Crystal; Method; Interfacial dipole shift [eV]
BAs (110)/MgGeP2 (100) interface; ML-r2SCAN+rVV10; 0.26
ZnSe (100)/cubic C (111) interface; ML-r2SCAN+rVV10; -0.47
MgO2H2 (0001)/InS (101) interface; ML-r2SCAN+rVV10; -1.73
RbDyO2 (0001)/SrTiO3 (110) interface; ML-r2SCAN+rVV10; -2.45
Ta2C (01-11)/ZnF2 (100) interface; ML-r2SCAN+rVV10; -1.03
monoclinic Al2O3 (100)/cubic BaTiO3 (100) interface; ML-r2SCAN+rVV10; 0.55
CaB2O4 (101)/RaF2 (110) interface; ML-r2SCAN+rVV10; 1.58
RbLaSe2 (10-11)/AgAlTe2 (103) interface; ML-r2SCAN+rVV10; -1.73
HfTe2 (0001)/HfS2 (0001) interface, fit 2; ML-r2SCAN+rVV10; -0.26
Pnnm PtO2(100) on P63mc CdS(11-20); ML-r2SCAN+rVV10; 1.52
WS2 (0001)/CaSb2O6 (10-11) interface; ML-r2SCAN+rVV10; -0.21
Ni (110)/SrTiO3 (100) interface; ML-r2SCAN+rVV10; 0.18